Properties predicted by machine learning for materials that may not exist

- amorphous Li54Al46 oxide: ML-r2SCAN with HSE06's shift (remark: a learned potential made the glass; this method failed a lab check) predicted band gap energy by the Tauc method 5.35 eV
- amorphous tantalum barium silicon oxide (Ba/(Ta+Ba+Si) = 0.21, Si/(Ta+Ba+Si) = 0.21): ML-r2SCAN+rVV10 (remark: a learned potential made the glass) gravimetric density 6.25 g/cm^3
- triclinic La₇Zn₂Cr₃ (P-1): ML-r2SCAN+rVV10, quasi-harmonic to first order mean linear thermal expansion coefficient at room temperature from r2SCAN 12.3 10⁻⁶/K
- Ni (001) deposited on Al₂SiO₅ (101): ML-r2SCAN+rVV10 (remark: this method failed a lab check) separation work 1.14 J/m²
- P31c Ge₃N₄ (10-10)/Pmc2₁ AlInN₂ (010) [wurtzite (10-10)]: ML-r2SCAN+rVV10 (remark: this method failed a lab check) ideal work of separation (W_sep) 2.34 J/m²
- Li3NbGa6B2Ir6 (Pmmm): ML-r²SCAN modulus of rigidity 102 GPa
- 1L phosphorene/Ru (0001): ML-r2SCAN+rVV10 work of separation without relaxation 3.80 J/m²
- amorphous Ta48Mg28Al24 oxide: ML-r2SCAN with HSE06's shift (remark: a learned potential made the glass; this method failed a lab check) predicted band gap energy by the Tauc method 4.96 eV